| Crystal | Method | Remark | Band offset CBM(Tm₀.₈Y₀.₂O₁.₅) − CBM(4H-SiC) [eV] |
|---|---|---|---|
| a-Tm₀.₈Y₀.₂O₁.₅–4H-SiC interface | ML-r2SCAN with hybrid band edges | a learned potential made the glass; this method failed a lab check; 4f levels left out | -0.06 |